* Al2InSb2As [F-43m], at a temperature of 300 K: ML-r2SCAN lattice thermal conductivity without isotope scattering 21.9 W m-1 K-1
* SrZr2O6 [P-31m]: ML-r2SCAN average LTC at 300 K excluding isotope scattering, from r2SCAN Boltzmann transport calculations 3.8 W m-1 K-1
* MgIn2SnP4 [I-42m], temperature: 300: ML-r²SCAN+rVV10 average LTC at 300 K excluding isotope scattering, from r2SCAN Boltzmann transport calculations 26.8 W m-1 K-1
* Mn3ZrO8 [P63mc], at a temperature of 300 K: ML-r²SCAN+U lattice thermal conductivity without isotope scattering 15.8 W m-1 K-1
* SrCaMoTe4 [Pnma], temperature: 300: ML-r2SCAN average LTC at 300 K excluding isotope scattering, from r2SCAN Boltzmann transport calculations 0.73 W m-1 K-1
* KLiMgSiS4 [Pca21], at a temperature of 300 K: ML-r²SCAN+rVV10 lattice thermal conductivity without isotope scattering 1.24 W m-1 K-1
* La4GaBiTeP3N7 [I-4], at a temperature of 300 K: ML-r²SCAN+rVV10 lattice thermal conductivity without isotope scattering 2.44 W m-1 K-1
* K3BP2 [C2/c], at 300 K: ML-r²SCAN+rVV10 lattice thermal conductivity without isotope scattering 0.97 W m-1 K-1
* SrCa2HgF8 [Pmmm], at a temperature of 300 K: ML-r²SCAN+U lattice thermal conductivity without isotope scattering 3.01 W m-1 K-1
* Al2Ga4Ni3Se12 [P2221], at 300 K: ML-r²SCAN+rVV10 lattice thermal conductivity without isotope scattering 4.7 W m-1 K-1
* RaBa2PbTe4 [Cmmm], temperature: 300: ML-r2SCAN average LTC at 300 K excluding isotope scattering, from r2SCAN Boltzmann transport calculations 1.28 W m-1 K-1
* CaTa3Nb3Zn2O18 [P-1]: ML-r2SCAN average LTC at 300 K excluding isotope scattering, from r2SCAN Boltzmann transport calculations 2.61 W m-1 K-1